Machine-learning estimates, not calculations

Within surrogate hybrid DFT (HSE06), F replacing C neighboring B replacing C in 4H-SiC is found to have a binding energy (positive if they attract) (B_C(-1) + F_C(+1) → B_C–F_C(0)) of 1 eV.
Si replacing N neighboring Ca replacing Al in AlN was studied in ML-predicted hybrid DFT (HSE06), where its binding energy (positive if they attract) (Ca_Al(-1) + Si_N(0) → Ca_Al–Si_N(-1)) equals 0.24 eV.